Estimated by a model fitted to DFT

At the estimated r²SCAN+rVV10 level, MnIr(110) on a CaTiO3(001) substrate (remark: this method failed a lab check: work of separation) shows a work of interfacial separation of 1.67 J/m2.
At the estimated r²SCAN+rVV10 level, Sr2Si(010) on an In6S7(001) substrate shows a work of interfacial separation of 1.63 J/m2.
At the estimated r²SCAN+rVV10 level, Fm-3m ThN(111) on P42/nmc ZrO2(101) (remark: this method failed a lab check: work of separation) shows a work of interfacial separation of 2.39 J/m2.
According to estimated r²SCAN+rVV10, Ba2Nb5O9(001) on an AgIn5Se8(001) substrate (remark: this method failed a lab check: work of separation) has a work of interfacial separation of 1.04 J/m2.
At the estimated r²SCAN+rVV10 level, Cmcm TiSi2(010) on Pnma Ca2SiO4(100) (remark: this method failed a lab check: work of separation) shows a work of interfacial separation of 0.83 J/m2.
At the estimated r²SCAN+rVV10 level, Ba2Nb5O9(001) on a LaP(100) substrate (remark: this method failed a lab check: work of separation) shows a work of interfacial separation of 2.08 J/m2.
At the estimated r²SCAN+rVV10 level, VRh3(100) on a cubic CuI(100) substrate (remark: this method failed a lab check: work of separation) shows a work of interfacial separation of 2.04 J/m2.
According to estimated r²SCAN+rVV10, Zr(0001)/BiOCl(001) (remark: this method failed a lab check: a work of adhesion's change between two substrates) has a work of separation (WoS) of 2.05 J/m2.